According to ML-r²SCAN, a-Al0.81La0.13Zr0.06O1.23N0.2 (remark: a learned potential made the glass) has a static dielectric constant of 12.1.